Surrogate-model predictions for possibly hypothetical materials (not calculations).

When a-W0.81Ta0.12Hf0.07 is calculated with ML-r2SCAN (remark: a learned potential made the glass), the formation energy is 0.34 eV/atom.

When amorphous Al90Ti10 oxynitride with 22% N is calculated with ML-r²SCAN+rVV10 (remark: a learned potential made the glass), the formation energy is -2.78 eV/atom.

When amorphous As24Sb26Se50 is calculated with ML-r²SCAN+rVV10 (remark: a learned potential made the glass), the formation energy is -0.08 eV/atom.

When melt-quenched amorphous W0.58Ga0.23Sn0.19Ox is calculated with ML-r²SCAN+rVV10 (remark: a learned potential made the glass), the formation energy is -2.10 eV/atom.

We ran ML-r²SCAN+rVV10 on melt-quenched amorphous Ge0.62In0.25Zr0.13Ox (remark: a learned potential made the glass) and found that its formation energy is -1.98 eV/atom.

When melt-quenched amorphous aluminum lutetium oxynitride (Al0.61Lu0.39O0.6N0.6) is calculated with ML-r²SCAN+rVV10 (remark: a learned potential made the glass), the formation energy is -2.41 eV/atom.

When amorphous C42B47N11 at 2.711 g/cm³ is calculated with ML-r²SCAN+rVV10 (remark: a learned potential made the glass), the formation energy is 0.15 eV/atom.

We ran ML-r2SCAN on a-Ti0.57Si0.28Pt0.15 (remark: a learned potential made the glass) and found that its formation energy is -0.64 eV/atom.

When amorphous P19Te68Ga13 is calculated with ML-r²SCAN+rVV10 (remark: a learned potential made the glass), the formation energy is 0.00 eV/atom.

We ran ML-r²SCAN+rVV10 on amorphous As76W24 oxide (remark: a learned potential made the glass) and found that its formation energy is -1.68 eV/atom.

We ran ML-r²SCAN+rVV10 on amorphous Sn51Zn23W17Mg9 oxide (remark: a learned potential made the glass) and found that its formation energy is -1.91 eV/atom.

We ran ML-r²SCAN+rVV10 on amorphous Al49Ge38Y13 oxide (remark: a learned potential made the glass) and found that its formation energy is -2.69 eV/atom.

We ran ML-r²SCAN+rVV10 on amorphous W77Hf23 oxide (remark: a learned potential made the glass) and found that its formation energy is -2.52 eV/atom.

We ran ML-r²SCAN+rVV10 on melt-quenched amorphous Si0.61Y0.26Al0.13Ox (remark: a learned potential made the glass) and found that its formation energy is -3.23 eV/atom.

We ran ML-r²SCAN+rVV10 on amorphous As27P73 (remark: a learned potential made the glass) and found that its formation energy is 0.08 eV/atom.

When a-La0.76P0.17B0.07 is calculated with ML-r2SCAN (remark: a learned potential made the glass), the formation energy is -0.47 eV/atom.

We ran ML-r²SCAN+rVV10 on amorphous Zr44Al40Hf16 oxide (remark: a learned potential made the glass) and found that its formation energy is -3.52 eV/atom.

We ran ML-r²SCAN+rVV10 on melt-quenched amorphous Si0.63La0.27K0.05Ba0.05Ox (remark: a learned potential made the glass) and found that its formation energy is -3.24 eV/atom.

We ran ML-r²SCAN+rVV10 on melt-quenched amorphous In0.58Zn0.24Hf0.13P0.05Ox (remark: a learned potential made the glass) and found that its formation energy is -2.09 eV/atom.

We ran ML-r²SCAN+rVV10 on melt-quenched amorphous Te0.71In0.21Sb0.08 (remark: a learned potential made the glass) and found that its formation energy is -0.13 eV/atom.

We ran ML-r²SCAN+rVV10 on amorphous Zr47Ti30Al13Hf10 oxide (remark: a learned potential made the glass) and found that its formation energy is -3.52 eV/atom.

When melt-quenched amorphous Ta0.59La0.21Nb0.2Ox is calculated with ML-r²SCAN+rVV10 (remark: a learned potential made the glass), the formation energy is -3.17 eV/atom.

We ran ML-r²SCAN+rVV10 on amorphous In60W21Si11Ge8 oxide (remark: a learned potential made the glass) and found that its formation energy is -2.05 eV/atom.

We ran ML-r²SCAN+rVV10 on melt-quenched amorphous Hf0.61Sr0.39Ox (remark: a learned potential made the glass) and found that its formation energy is -3.59 eV/atom.

We ran ML-r²SCAN+rVV10 on melt-quenched amorphous Sn0.41Te0.25Ge0.2Se0.14 (remark: a learned potential made the glass) and found that its formation energy is -0.03 eV/atom.

We ran ML-r²SCAN+rVV10 on amorphous C43Si57 at 2.236 g/cm³ (remark: a learned potential made the glass) and found that its formation energy is 0.36 eV/atom.

When melt-quenched amorphous Se0.43Sn0.24Ge0.17S0.16 is calculated with ML-r²SCAN+rVV10 (remark: a learned potential made the glass), the formation energy is -0.27 eV/atom.

When amorphous Si76H24 at 2.272 g/cm³ is calculated with ML-r²SCAN+rVV10 (remark: a learned potential made the glass), the formation energy is 0.24 eV/atom.

When amorphous Ga16Ge19Te43Se22 is calculated with ML-r²SCAN+rVV10 (remark: a learned potential made the glass), the formation energy is -0.18 eV/atom.

We ran ML-r²SCAN+rVV10 on melt-quenched amorphous indium gallium tin oxide (In0.76Ga0.21Sn0.03O1.515) (remark: a learned potential made the glass) and found that its formation energy is -1.82 eV/atom.

When melt-quenched amorphous Te0.54Ge0.26Si0.2 is calculated with ML-r²SCAN+rVV10 (remark: a learned potential made the glass), the formation energy is 0.06 eV/atom.

When melt-quenched amorphous GeSiOx (Ge:Si = 90:10) is calculated with ML-r²SCAN+rVV10 (remark: a learned potential made the glass), the formation energy is -1.84 eV/atom.